Estimates for ideal, clean interfaces

1. Im-3m Cs(110)/Pnma SrIn2O4(001): estimated r2SCAN+rVV10 (remark: this method failed a lab check: work of separation) interface separation energy 0.68 J/m2
2. P41212 SiO2(001)/P21/c TaON(100): estimated r2SCAN+rVV10 interface separation energy 2.97 J/m2
3. CuAu(101) on WO2(111) (tugarinovite structure): estimated r2SCAN+rVV10 (remark: this method has passed no lab check, and failed one on pairs that react) work of interfacial separation per unit area 1.95 J/m2
4. Im-3m K(110)/Pna21 ZnGeN2(010): estimated r2SCAN+rVV10 (remark: this method failed a lab check: work of separation) interface separation energy 0.96 J/m2
5. P3121 Te(10-10)/Cmc21 K2Se3(100): estimated r2SCAN+rVV10 interface separation energy 0.32 J/m2
6. R-3m PdCoO2(01-15) on Pm-3m ScPd3(111): estimated r2SCAN+rVV10 interface separation energy 2.72 J/m2
7. P63/mmc PdTe(10-10) on I4/mmm Bi2O2Te(112): estimated r2SCAN+rVV10 (remark: this method failed a lab check: work of separation) interface separation energy 0.45 J/m2
8. Y-ended YB2(0001)/Co(0001) interface: estimated r2SCAN+rVV10 (remark: this method has passed no lab check, and failed one on pairs that react) work of interfacial separation per unit area 3.37 J/m2
9. P4/mmm CoPt(101) on I4/mcm TlSe(100): estimated r2SCAN+rVV10 (remark: this method failed a lab check: work of separation) interface separation energy 1.54 J/m2
10. Pm-3n V3Sn(100)/Pmc21 InGaN2(010) [wurtzite (10-10)]: estimated r2SCAN+rVV10 (remark: this method failed a lab check: work of separation) interface separation energy 3.03 J/m2
11. I4/mmm Pt2Si(101) on Cmcm CrB(111): estimated r2SCAN+rVV10 interface separation energy 2.94 J/m2
12. Fddd BaAu2P4(001)/Fm-3m CaF2(111): estimated r2SCAN+rVV10 interface separation energy 0.34 J/m2
13. Na2O(111)/CuZn(110) interface: estimated r2SCAN+rVV10 (remark: this method failed a lab check: a work of adhesion's change between two substrates) work of interfacial separation per unit area 0.74 J/m2
14. Pmmn TaNi3(010) on R-3m BaNiF6(11-20): estimated r2SCAN+rVV10 (remark: this method failed a lab check: work of separation) interface separation energy 4.06 J/m2
15. I41md NbAs(103)/Fm-3m VN(100): estimated r2SCAN+rVV10 interface separation energy 1.41 J/m2
16. SrO(001)/Cd(0001) interface: estimated r2SCAN+rVV10 (remark: this method failed a lab check: a work of adhesion's change between two substrates) work of interfacial separation per unit area 0.72 J/m2
17. R3m GeTe(11-20)/P42/nmc HfO2(001): estimated r2SCAN+rVV10 interface separation energy 0.36 J/m2
18. Immm Na2PtO2(011)/R-3m RbTmS2(10-14): estimated r2SCAN+rVV10 interface separation energy 0.6 J/m2
19. TiAl(101) on HfGeO4(112) (scheelite structure): estimated r2SCAN+rVV10 (remark: this method failed a lab check: a work of adhesion's change between two substrates) work of interfacial separation per unit area 2.58 J/m2
20. P6/mmm ScB2(11-20)/Pnma SrZnO2(001): estimated r2SCAN+rVV10 (remark: this method failed a lab check: work of separation) interface separation energy 2 J/m2
21. Pm-3m Ti3AlC(100) on Fm-3m Co2MnGa(110): estimated r2SCAN+rVV10 interface separation energy 4.06 J/m2
22. I41md NbAs(001)/I4/m Nb5Se4(100): estimated r2SCAN+rVV10 interface separation energy 2.22 J/m2
23. Pm-3m HoRh(110)/P42/mnm TaO2(100): estimated r2SCAN+rVV10 interface separation energy 2.04 J/m2
24. P63/mmc Lu(10-10) on P4mm BaTiO3(100): estimated r2SCAN+rVV10 (remark: this method failed a lab check: work of separation) interface separation energy 2.78 J/m2
25. Pm-3m PrB6(111)/Fm-3m TiC(100): estimated r2SCAN+rVV10 interface separation energy 1.86 J/m2
26. V-ended V3Si(001)/Ca(001) interface: estimated r2SCAN+rVV10 (remark: this method has passed no lab check, and failed one on pairs that react) work of interfacial separation per unit area 2.01 J/m2
27. P6/mmm YB2(10-10) on Pm-3m YZn(110): estimated r2SCAN+rVV10 interface separation energy 3.87 J/m2
28. P3121 BaZnO2(01-12)/I-42d ZnSnAs2(100): estimated r2SCAN+rVV10 interface separation energy 1.33 J/m2
29. P63/mmc Zr(0001) on P21/m HfSe3(001): estimated r2SCAN+rVV10 (remark: this method failed a lab check: work of separation) interface separation energy 2.43 J/m2
30. F-43m CdTe(100) on P4/nmm SrHCl(001): estimated r2SCAN+rVV10 interface separation energy 0.21 J/m2
31. Ir(111) on TiSi(110) (FeB structure): estimated r2SCAN+rVV10 (remark: this method has passed no lab check, and failed one on pairs that react) work of interfacial separation per unit area 4.27 J/m2
32. P213 CoSi(110) on P-4m2 CdZnTe2(001) [zincblende (100)]: estimated r2SCAN+rVV10 (remark: this method failed a lab check: work of separation) interface separation energy 0.72 J/m2